Formula	Space group	Theory	Remark	Result
NaNH₂	P2₁/m, No. 11	ML-r2SCAN+rVV10	without LO-TO splitting	highest Γ-point phonon frequency 3717 cm^-1
Pt3Os on amorphous ZrO2	-	ML-r2SCAN	a learned potential made the glass	unrelaxed work of separation 1.62 J/m2
Ba2Pt6BSb	R-3m	ML-r2SCAN	-	plasma energy ħω_p 2.85 eV
Tc₃Al/amorphous Al₂O₃ interface	-	ML-r2SCAN	a learned potential made the glass; this method failed a lab check	EWF 4.08 eV
GaSi₆₄	P-43m, No. 215	ML-revTPSS	-	G 53 GPa
Hf₃GeRhAu₇	Cmmm, No. 65	ML-r2SCAN	-	plasma energy ħω_p 3.31 eV
LiLuF₄	P4/nbm, No. 125	ML-r2SCAN	-	electron effective mass m* 0.62 m_e
cubic Ag (100)/tetragonal La₂O₂Te (101), coincidence cell 3	-	ML-r2SCAN+rVV10 with HSE06 band edges	this method failed a lab check	Schottky barrier Φn 1.91 eV